# Surrogate-model predictions for real and hypothetical materials (not calculations)

Task: estimate the ML-r2SCAN result for a (331)-oriented surface of actinium dihydride (AcH2) [Fm-3m].
Answer: workfunction 2.03 eV